Machine-learning estimates, not calculations

According to estimated HSE06, Hf replacing Al neighboring As replacing O in α-aluminum(III) oxide in R-3c has an E<sub>bind</sub> ((As<sub>O</sub>–Hf<sub>Al</sub>)′′ formed from As<sub>O</sub>′ + Hf<sub>Al</sub>′, energy released on pairing) of 0.68 eV.

At the surrogate HSE06 level, Hf replacing Zr neighboring Ba replacing Zr in monoclinic zirconium(IV) oxide shows an E<sub>bind</sub> ((Ba<sub>Zr</sub>–Hf<sub>Zr</sub>)′′ formed from Ba<sub>Zr</sub>′′ + Hf<sub>Zr</sub><sup>×</sup>, energy released on pairing) of 0.03 eV.

At the ML-predicted HSE06 level, Cd replacing Zr neighboring B replacing Zr in hafnium zirconate in Pc (compositionally ordered alloy) shows an E<sub>bind</sub> ((B<sub>Zr</sub>–Cd<sub>Zr</sub>)′′′ formed from B<sub>Zr</sub>′ + Cd<sub>Zr</sub>′′, energy released on pairing) of 0.18 eV.

At the estimated HSE06 level, Sn replacing Hf neighboring C replacing Hf in hafnon (hafnium(IV) silicate) shows an E<sub>bind</sub> ((C<sub>Hf</sub>–Sn<sub>Hf</sub>)<sup>••</sup> formed from C<sub>Hf</sub><sup>••</sup> + Sn<sub>Hf</sub><sup>×</sup>, energy released on pairing) of 0.23 eV.